crystal, space group, method, predicted band gap [eV]
ScHf2SnC, P4/mmm, ML-r²SCAN, 0.00
Pd4O9, Pnma, ML-r2SCAN+U, 0.03